Surrogate-model predictions

ML-HSE06 run on 2H-WS2 (P63/mmc), nearest-neighbour pair of a single Cl atom replacing S and one Co atom in an interstitial position (remark: shallow levels aren't counted) finished: +1/0 level relative to the VBM = 0.95 eV